Machine-learning estimates, not calculations

surrogate r²SCAN+rVV10 run on lead(100) (Fm-3m) on top of calcium bromide (100) (Pnnm) (remark: this method failed a lab check: work of separation) finished: ideal work of separation = 0.2 J m-2
surrogate r²SCAN+rVV10 run on Ti3AlC(100) (Pm-3m) on top of Co2MnGa(110) (Fm-3m) finished: ideal work of separation = 4.1 J m-2
surrogate r²SCAN+rVV10 run on Ta2Se3(10-1) (P2_1/m) on top of diiridium phosphide (111) (Fm-3m) finished: ideal work of separation = 1.2 J m-2
surrogate r²SCAN+rVV10 run on ZrRu(110) (Pm-3m) on top of barium triselenide (101) (P-42_1m) (remark: this method failed a lab check: work of separation) finished: ideal work of separation = 2.8 J m-2
surrogate r²SCAN+rVV10 run on yttrium scandate (110) (Pnma) on top of tungsten disulfide (0001) (P6_3/mmc) finished: ideal work of separation = 0.3 J m-2
surrogate r²SCAN+rVV10 run on LaPt2(110) (Fd-3m) on top of SrNbO3(100) (Pnma) finished: ideal work of separation = 2.4 J m-2
surrogate r²SCAN+rVV10 run on calcium(111) in contact with molybdenum disilicide-structured tungsten disilicide (101) (remark: this method has passed no lab check, and failed one on pairs that react) finished: ideal work of separation = 2.5 J m-2
surrogate r²SCAN+rVV10 run on molybdenum ditelluride (001) (P2_1/m) on top of platinum dioxide (010) (Pnnm) (remark: this method failed a lab check: work of separation) finished: ideal work of separation = 0.5 J m-2
surrogate r²SCAN+rVV10 run on magnesium(10-10) (P6_3/mmc) on top of hafnium(10-11) (P6_3/mmc) finished: ideal work of separation = 2.4 J m-2
surrogate r²SCAN+rVV10 run on RbTbSe2(11-20) (R-3m) on top of strontium nitride iodide (0001) (R-3m) finished: ideal work of separation = 0.3 J m-2
surrogate r²SCAN+rVV10 run on tantalum disilicide (10-11) (P6_422) on top of cadmium(10-11) (P6_3/mmc) finished: ideal work of separation = 1.8 J m-2
surrogate r²SCAN+rVV10 run on zirconium(0001) in contact with B-terminated aluminium diboride-structured tantalum diboride (0001) (remark: this method has passed no lab check, and failed one on pairs that react) finished: ideal work of separation = 6.6 J m-2
surrogate r²SCAN+rVV10 run on copper monotelluride (001) (Pmmn) on top of CuAu(001) (P4/mmm) finished: ideal work of separation = 1.4 J m-2
surrogate r²SCAN+rVV10 run on magnesium sulfide (100) (Fm-3m) on top of bismuth oxyselenide (101) (I4/mmm) finished: ideal work of separation = 0.4 J m-2
surrogate r²SCAN+rVV10 run on boron nitride (110) (F-43m) on top of SnF3(110) (Fm-3m) finished: ideal work of separation = 1 J m-2
surrogate r²SCAN+rVV10 run on Fd-3m ZnAl2O4(110) on F-43m NbFeSb(110) finished: ideal work of separation = 2.1 J m-2
surrogate r²SCAN+rVV10 run on CdZnTe2(100) (P-4m2) [zincblende (110)] on top of potassium chloride (110) (Fm-3m) finished: ideal work of separation = 0.5 J m-2
surrogate r²SCAN+rVV10 run on Fm-3m Ag(110) on P4/mmm MnGa(001) finished: ideal work of separation = 2.7 J m-2
surrogate r²SCAN+rVV10 run on gold(001) in contact with N-terminated ε-Fe2N-structured ditantalum nitride (11−21) (remark: this method has passed no lab check, and failed one on pairs that react) finished: ideal work of separation = 1.7 J m-2
surrogate r²SCAN+rVV10 run on AlTi4N3(0001) (P6_3/mmc) on top of BaAg2(011) (Imma) finished: ideal work of separation = 2.2 J m-2
surrogate r²SCAN+rVV10 run on barium triselenide (001) (P-42_1m) on top of scandium nitride (100) (Fm-3m) finished: ideal work of separation = 0.5 J m-2
surrogate r²SCAN+rVV10 run on yttrium dodecaboride (110) (Fm-3m) on top of Ti3AlC(110) (Pm-3m) finished: ideal work of separation = 6 J m-2
surrogate r²SCAN+rVV10 run on vanadium(110) in contact with B-terminated aluminium diboride-structured aluminum diboride (0001) (remark: this method has passed no lab check, and failed one on pairs that react) finished: ideal work of separation = 5.6 J m-2
surrogate r²SCAN+rVV10 run on MgAu(110) (Pm-3m) on top of iridium oxide (100) (P4_2/mnm) finished: ideal work of separation = 3.2 J m-2